Estimates from a network trained on simulations for materials that may not exist

We ran ML-r²SCAN on RhSr2CaO6 (P2_1/c, monoclinic) and found that its predicted least direct gap slope with log volume is -0.07 eV.
When Ag6Rb4S5 (P-62c, hexagonal) is calculated with ML-r2SCAN+rVV10, the predicted least direct gap slope with log volume is -0.27 eV.
When La4AsP2N (Cmcm) is calculated with ML-r2SCAN+rVV10, the predicted least direct gap slope with log volume is 2.41 eV.
When Ga2CaBa2O6 (I4/mmm, tetragonal) is calculated with ML-r²SCAN, the predicted least direct gap slope with log volume is -4.54 eV.
When Ag2GeS2Se (Cmc2_1, orthorhombic) is calculated with ML-r2SCAN+rVV10, the predicted least direct gap slope with log volume is -1.86 eV.
We ran ML-r²SCAN on yttrium(III) nitride (YN) (Fm-3m, cubic) and found that its predicted least direct gap slope with log volume is 2.14 eV.
We ran ML-r²SCAN on NaSr2AsH2O8 (P1) and found that its predicted least direct gap slope with log volume is -3.37 eV.
When ZrSrN2 (P4/nmm, tetragonal) is calculated with ML-r²SCAN, the predicted least direct gap slope with log volume is 0.97 eV.
We ran ML-r2SCAN+rVV10 on Nb2Rb2As2S11 (P2_1/m, monoclinic) and found that its predicted least direct gap slope with log volume is 0.84 eV.
When In7CaAs4P3 (Pc, monoclinic) is calculated with ML-r2SCAN+rVV10, the predicted least direct gap slope with log volume is -4.71 eV.
We ran ML-r²SCAN on ZnAuF5 (P-1) and found that its predicted least direct gap slope with log volume is 0.20 eV.
We ran ML-r2SCAN+rVV10 on dimercury difluoride (HgF) (I4/mmm, tetragonal) and found that its predicted least direct gap slope with log volume is 2.48 eV.
We ran ML-r²SCAN on strontium orthoplumbate (Sr2PbO4) (I4/mmm, tetragonal) and found that its predicted least direct gap slope with log volume is -5.30 eV.
When Ni2Cu3BaF12 (Pm, monoclinic) is calculated with ML-r²SCAN, the predicted least direct gap slope with log volume is 1.12 eV.
When KLiCeS3 (P21/m) is calculated with ML-r2SCAN+rVV10, the predicted least direct gap slope with log volume is -0.28 eV.
When C8H2Br3NO4Pb (P3_1, trigonal) is calculated with ML-r2SCAN+rVV10, the predicted least direct gap slope with log volume is 0.84 eV.
We ran ML-r²SCAN on Ag2Ba2TeSF2 (P4mm, tetragonal) and found that its predicted least direct gap slope with log volume is -3.00 eV.
We ran ML-r²SCAN on AlHg2AgTe4 (I-4, tetragonal) and found that its predicted least direct gap slope with log volume is -3.59 eV.
We ran ML-r2SCAN+rVV10 on P11H14Cl2O (P21) and found that its predicted least direct gap slope with log volume is 1.03 eV.
We ran ML-r²SCAN on Sr4ZnSb2Cl4 (C222) and found that its predicted least direct gap slope with log volume is 0.65 eV.
When Ru2V2SbAs (Pm, monoclinic) is calculated with ML-r²SCAN, the predicted least direct gap slope with log volume is 0.23 eV.
When AgMg2P2O8 (C2/c, monoclinic) is calculated with ML-r²SCAN, the predicted least direct gap slope with log volume is -0.91 eV.
We ran ML-r2SCAN+rVV10 on MgBaSe2 (R-3m, rhombohedral) and found that its predicted least direct gap slope with log volume is 1.03 eV.
When dithallium triselenide (Tl2Se3) (C2/c, monoclinic) is calculated with ML-r2SCAN+rVV10, the predicted least direct gap slope with log volume is 0.99 eV.